| Formula | Symmetry | System | Functional | Remark | Result |
|---|---|---|---|---|---|
| ThZrSn2Se4S4 | Pm | - | ML-HSE06+D3 | - | estimated band gap 0.7 eV |
| ErY₂CuO₆ | #12 | neutral Cu vacancy defect, under copper-rich conditions | ML-r2SCAN meta-GGA | - | formation energy 4.5 eV |
| Rb₃Po₄O₁₂ | #229 | - | ML-r2SCAN meta-GGA | - | estimated band gap 0.0 eV |
| SrCa3Si2 | Pnma | Sb on Si's site | ML-DD-RSH-CAM | further charges may be stable | transition level above valence band (+1/0) 0.7 eV |
| Hf₃Ru gate on HfO₂ | - | - | ML-r2SCAN meta-GGA | a learned potential made the glass; this method failed a lab check | effective work function 3.5 eV |
| Na₃Be₂ZnP₃ | #63 | (1 1 1) surface plane | ML-r2SCAN meta-GGA | - | surface energy 0.6 J/m² |
| TlLuSe₂ | #166 | Mg replacing Lu | ML-r2SCAN+rVV10 with HSE06 band edges | further charges may be stable | transition level above valence band (0/-1) 0.0 eV |
| BiAlO₃ | #161 | F replacing O | ML-HSE06 hybrid DFT | further charges may be stable | transition level above valence band (+1/0) 4.1 eV |